ML-r2SCAN shifted to the HSE06 gap gives Ag4 N2 O2 Se1 in Pna2₁ a direct absorption at 589 nm of 1.0 per μm.
ML-DFT-r2SCAN predicts that Ba2Ag3ZnGa4 in P-4m2 has a sunlight absorbed by an opaque piece of 33.2 %.
ML-HSE06 + spin-orbit coupling predicts that In₀.₄₃₇₅Al₀.₅₆₂₅As₀.₃₇₅Sb₀.₆₂₅/Al₀.₅Ga₀.₅As₀.₁₂₅Sb₀.₈₇₅, strained to GaAs (001) has a predicted second layer's gap of 0.74 eV.
ML-DFT-r2SCAN predicts that K4NiPa5O15Cl in P4 has a total infrared intensity of 23770 km/mol.